Learned estimates of DFT results for materials that may not exist (not calculations)

Compound  Space group  System  Functional  Remark  Result
ZnGaCu6  P-6m2  (0001) surface  ML-r2SCAN  -  surface energy 1.30 J/m²
orthorhombic Ta₃PdPt  Cmmm, orthorhombic  -  ML-r2SCAN  -  energy of formation -0.43 eV per atom
Fm3̄m YSe(100) deposited on P6₃/mmc InGaO₃(112̄0)  -  -  ML-r2SCAN+rVV10  this method failed a lab check  work of separation 2.34 J/m²
diamond(001) covered by RhGe  -  -  ML-r2SCAN  -  interface energy 4.25 J/m²
(111̄) triclinic NH₄FeCl₃ surface  P1, triclinic  from the bulk band edges  ML-r2SCAN+U+rVV10  -  ionization potential 6.08 eV
CdAl2S4  P21/m  (010) surface, from the bulk band edges  ML-HSE06  -  ionization potential 7.02 eV
K2Na9Ca2Rh3I24  I41/amd  -  ML-r2SCAN  -  shear modulus 6.9 GPa
monoclinic Rb₁₂V₃ReF₂₄  C2/m, monoclinic  -  ML-r2SCAN+U+rVV10  -  mean electron mass 20.6 electron masses
La₀.₅Y₀.₅Al₀.₂₅Sc₀.₇₅O₃/KTaO₃ heterojunction grown on BaTiO₃(001)  -  -  an ML model of a dielectric-dependent hybrid with spin–orbit coupling  this method failed a lab check  hole barrier from the first layer into the second 0.06 eV
a-In–Sb–S (11 at.% In, 8 at.% Sb and 81 at.% S)  -  -  ML-r2SCAN with HSE06's shift  a learned potential made the glass; this method failed a lab check  estimated Tauc gap 1.84 eV
(010) monoclinic ThZr₃In₃Co₃Ir₃ surface  Cm, monoclinic  -  ML-r2SCAN  -  surface energy 1.69 J/m²
R3̄m Sb(0001)/C2/m AlNbO₄(110) interface  -  -  ML-r2SCAN+rVV10 with HSE06 band edges  this method failed a lab check  electron barrier 1.48 eV
cubic metallic rhodium  Fm3̄m, cubic  isolated Si impurity  ML-r2SCAN  -  heat of solution from its element -1.57 eV
Sb(0001)/Sr-terminated SrHfO₃(010) (orthorhombic perovskite structure) interface  -  -  ML-r2SCAN+rVV10  this method failed a lab check  work of separation 0.36 J/m²
tetragonal CaRuP  P4/nmm, tetragonal  -  ML-r2SCAN  -  estimated band gap 0.00 eV
trigonal Ge₃Al₂Cu₂P₄  P3̄m1, trigonal  -  ML-HSE06  -  estimated band gap 0.00 eV
tetragonal CaHfS₂O₄  I4̄, tetragonal  -  ML-r2SCAN+rVV10  -  mean lattice thermal conductivity with one isotope of each element at 300 K by the Boltzmann equation in r2SCAN 1.78 W/(m K)
trigonal Na₁₄Mn₂O₉  P3̄, trigonal  -  ML-r2SCAN+U+rVV10  -  energy of formation -1.57 eV per atom
I4₁/amd YPO₄(100) deposited on R3̄m KTbS₂(101̄4)  -  -  ML-r2SCAN+rVV10  this method failed a lab check  work of separation 0.74 J/m²
monoclinic K₃InH₆F₂  C2/m, monoclinic  -  ML-r2SCAN  -  shear modulus 9.1 GPa
monoclinic Sr₂I₂P₃  C2/m, monoclinic  -  ML-r2SCAN  without LO-TO splitting  top optical phonon 512 cm⁻¹
InP(110) covered by BePd  -  -  ML-r2SCAN  -  interface energy 0.78 J/m²
a-Mg₀.₅₂Si₀.₃₉Zr₀.₀₉Ox  -  -  ML-r2SCAN with HSE06's shift  a learned potential made the glass; this method failed a lab check  estimated Tauc gap 5.76 eV
tetragonal dicesium molybdate  I4/mmm, tetragonal  -  ML-r2SCAN  without LO-TO splitting  top optical phonon 738 cm⁻¹